monoclinic Ca1 I2 O2 (space group C2/m)
functional: ML-r2SCAN+rVV10
electron effective mass: 1.60 mₑ

orthorhombic Ca1 Pt1 Si1 (space group Pnma), neutral missing calcium atom, Ca-rich limit
functional: ML-DFT (PBEsol)
defect formation energy: 2.88 eV

Hf6Rh2C (space group P-3m1), (0001) surface
functional: ML-DFT (r2SCAN)
surface energy σ: 1.88 J m-2

AgMg(110) on LiTaO3(11−20) (lithium niobate structure)
functional: ML-r2SCAN+rVV10
remark: this method failed a lab check
interfacial cleavage energy: 1.21 J m-2

largely disordered MgRu gate electrode on amorphous Al$_{2}$O$_{3}$, with 7 O/nm² at the interface
functional: ML-DFT (r2SCAN)
remark: a learned potential made the glass; this method failed a lab check
effective work function: 3.79 eV

monoclinic Br3 I1 Th1 (space group C2/m)
functional: ML-r2SCAN+rVV10
effective mass of a hole (m*$_{h}$): 1.78 mₑ

a-Si$_{0.7}$Mg$_{0.3}$O$_{1.054}$N$_{0.431}$
functional: ML-DFT (r2SCAN)
remark: a learned potential made the glass
predicted bandgap energy with band tails included: 3.47 eV

a-Si$_{0.87}$Al$_{0.09}$B$_{0.04}$O$_{0.85}$N$_{0.724}$
functional: ML-r2SCAN with HSE06's shift
remark: a learned potential made the glass; this method failed a lab check
predicted optical band gap (Tauc): 5.22 eV